Crystal & Method & Remark & Result \\
\hline
GaSb/In0.75Al0.0625Ga0.1875As interface (substrate: InP(001)) & ML-HSE06 + spin-orbit coupling & this method failed a lab check & hole barrier from the first layer into the second 0.8 eV \\
amorphous H77Mg19Si4 oxynitride with 20% N & ML-r2SCAN+rVV10 & a learned potential made the glass & formation energy -1.7 eV/atom \\